| crystal | symmetry | theory | mean sound speed [km/s] |
|---|---|---|---|
| VAlGa2 intermetallic | I-4m2, tetragonal | ML-r2SCAN | 4.39 |
| Mn5Co3Sn7Pb6 intermetallic | Amm2, orthorhombic | ML-r2SCAN | 2.14 |